Calculated results with some random noise added

| Compound | Symmetry | Case | Theory | Pairing energy ((Mg_B-H_i) (q = +1) from Mg_B (q = 0) + H_i (q = +1), positive = bound) [eV] |
|---|---|---|---|---|
| h-boron nitride | P6_3/mmc, #194 | Mg-H pair (Mg_B–H_i) | approximate HSE06 | 2.28 |